Estimates, from a fitted model

Nominal ML-estimated modulus of elasticity of Tb<sub>2</sub>PbGe<sub>2</sub>: 77 GPa